Q: What does ML-r²SCAN give for OsReSi$_{2}$ (#4)?
A: The interband ε2 (0.5 eV) is 40.0.

Task: estimate the ML-r²SCAN result for CuGaSr$_{2}$Zn$_{6}$ (#166).
Answer: interband ε2 (0.5 eV) 90

Task: estimate the ML-r²SCAN result for Fe3Co4Rh8 (Cmcm).
Answer: interband ε2 (0.5 eV) 81

Q: What does ML-r²SCAN give for PdSn$_{2}$Sr$_{2}$ (#12)?
A: The interband ε2 (0.5 eV) is 26.4.

Q: What does ML-r²SCAN give for AgAlGe$_{4}$Li$_{4}$Si$_{4}$ (#166)?
A: The interband ε2 (0.5 eV) is 2.79.

Q: What does ML-r²SCAN give for AuInZr (#187)?
A: The interband ε2 (0.5 eV) is 19.3.

Task: estimate the ML-r²SCAN result for Bi$_{4}$Cu$_{2}$Pd (#166).
Answer: interband ε2 (0.5 eV) 97

Q: What does ML-r²SCAN give for BiIrSn (#216)?
A: The interband ε2 (0.5 eV) is 44.7.

Q: What does ML-r2SCAN+rVV10 give for PTe (P-3m1)?
A: The interband ε2 (0.5 eV) is 34.5.

Q: What does ML-r²SCAN give for VTa3Mo4 (Pmmm)?
A: The interband ε2 (0.5 eV) is 59.

Q: What does ML-r²SCAN give for C$_{3}$Ga$_{2}$Nb$_{4}$SnV$_{2}$ (#187)?
A: The interband ε2 (0.5 eV) is 54.

Task: estimate the ML-r²SCAN result for Ca$_{4}$IrPt$_{2}$Ti (#166).
Answer: interband ε2 (0.5 eV) 46

Q: What does ML-r²SCAN give for AgAuHf$_{6}$Pt$_{3}$Si (#59)?
A: The interband ε2 (0.5 eV) is 69.

Q: What does ML-r²SCAN give for RuTm$_{3}$Zn$_{2}$ (#123)?
A: The interband ε2 (0.5 eV) is 30.4.

Task: estimate the ML-r²SCAN result for AlCo$_{3}$Fe$_{4}$ (#127).
Answer: interband ε2 (0.5 eV) 38.3

Q: What does ML-r²SCAN give for Au$_{8}$PdRu$_{2}$ (#12)?
A: The interband ε2 (0.5 eV) is 100.

Task: estimate the ML-r²SCAN result for Y4Au3P (Pmm2).
Answer: interband ε2 (0.5 eV) 50

Q: What does ML-r²SCAN give for Al8Ga3Pt9Se2O6 (Imm2)?
A: The interband ε2 (0.5 eV) is 19.8.

Task: estimate the ML-r²SCAN result for Mn$_{4}$NiZr$_{5}$ (#123).
Answer: interband ε2 (0.5 eV) 73

Task: estimate the ML-r²SCAN result for Er$_{2}$La$_{5}$Sm$_{3}$Sr$_{10}$ (#2).
Answer: interband ε2 (0.5 eV) 65

Task: estimate the ML-r²SCAN result for La2Ir3Al4Si2 (Cmmm).
Answer: interband ε2 (0.5 eV) 55

Task: estimate the ML-r²SCAN result for Ba$_{5}$Pt$_{4}$Y (#12).
Answer: interband ε2 (0.5 eV) 36.3

Task: estimate the ML-r²SCAN result for Ca$_{3}$CoZn$_{3}$ (#100).
Answer: interband ε2 (0.5 eV) 73

Task: estimate the ML-r²SCAN result for Ca$_{3}$In$_{9}$La$_{4}$Y$_{2}$ (#123).
Answer: interband ε2 (0.5 eV) 40.3